Rough figures, taken from calculations and perturbed at random.

Using approximate HSE06, we find that the binding energy (positive if they attract) (Fermi level at the conduction band's bottom) for silicon-site boron neighboring an interstitial hydrogen atom (B(Si)–H(i)) in Si2N2O (disilicon dinitride oxide) (#36) (remark: B_Si–H_i(-2) is lower with its parts further apart) is -0.64 eV.
Going by approximate HSE06, the binding energy (positive if they attract) (Ga_Si(0) + Ti_Si(0) → Ga_Si–Ti_Si(0)) for Ga on Si's site next to Ti on Si's site in 4H-SiC (P63mc) should be -0.17 eV.
The predicted binding energy (positive if they attract) (Fermi level at the host's own trapped hole's level) for Ga on Hf's site next to Sc on Hf's site in HfZrO4 (Pc, an ordered alloy) (remark: the host may rearrange around Ga_Hf–Sc_Hf(+1); a lower state of Ga_Hf–Sc_Hf(+1) may be missing; the host may rearrange around Ga_Hf(+1); the host may rearrange around Sc_Hf(+1)), using approximate HSE06, is about 1.02 eV.
Going by approximate r2SCAN, the binding energy (positive if they attract) (As_N(0) + v_Ga(-1) → As_N–v_Ga(-1)) for nitrogen-site arsenic neighboring a gallium-site vacancy (As(N)–V(Ga)) in wurtzite gallium(III) nitride (#186) (remark: As_N–v_Ga can rearrange into a lower defect) should be 3.16 eV.
According to approximate HSE06, the binding energy (positive if they attract) (Fermi level at the conduction band's bottom) for oxygen-site sulfur neighboring a native zinc interstitial (S(O)–Zn(i)) in zincite (zinc(II) oxide) equals -0.01 eV.
For N on Te's site next to N on Te's site in ZnTe (F-43m), the binding energy (positive if they attract) (N_Te(-1) + N_Te(-1) → N_Te–N_Te(-2)) expected from approximate r2SCAN is about -0.69 eV.
[approximate r2SCAN] The binding energy (positive if they attract) (Se_S(0) + v_S(0) → Se_S–v_S(0)) for sulfur-site selenium neighboring a sulfur-site vacancy (Se(S)–V(S)) in 2H-molybdenum(IV) sulfide (#194) is 0.29 eV.
System: C on S's site next to Re on W's site in 2H-WS2 (P63/mmc) (remark: the donor level of Re_W is probably too deep); functional: approximate HSE06; binding energy (positive if they attract) (C_S(-1) + Re_W(+1) → C_S–Re_W(0)): 0.68 eV.
Property: binding energy (positive if they attract) (Fermi level at the conduction band's bottom); system: hafnium-site aluminum neighboring zirconium-site aluminum (Al(Hf)–Al(Zr)) in HfZrO4 (hafnium zirconate) (#7, chemically ordered alloy); approximate HSE06 value: about 0.4 eV.
